Approximate values from a learned model for known or invented materials (not simulated directly).

ML-r²SCAN gives Pt3IrGe4 (P4/mmm, no. 123) a C11 of 263 GPa.
ML-r2SCAN+U predicts that K3TiSe4 (Fmm2) has a C11 of 38 GPa.
ML-r²SCAN predicts that AsPd (Pnma, no. 62) has a C11 of 164 GPa.
ML-r²SCAN gives LaFe2AlAu (P4/nmm, no. 129) a C11 of 134 GPa.
ML-r2SCAN+rVV10 gives Bi2Sb3P3 (C2/c) a C11 of 75 GPa.
ML-r²SCAN gives Fe3Se2O9 (Pnma, no. 62) a C11 of 132 GPa.
ML-r²SCAN predicts that Zn3Be2O5 (Pna21, no. 33) has a C11 of 279 GPa.
ML-r²SCAN gives Cr2Pd3Cu2 (C2/m, no. 12) a C11 of 220 GPa.
ML-r2SCAN+rVV10 gives RbTiP2S6 (P21/c, no. 14) a C11 of 35 GPa.
ML-r2SCAN+rVV10 predicts that BaInTiNbO6 (R3m, no. 160) has a C11 of 247 GPa.
ML-r²SCAN predicts that La2CuIn (Fm-3m, no. 225) has a C11 of 67 GPa.
ML-r²SCAN predicts that TiSn6Cu (P4/mmm) has a C11 of 94 GPa.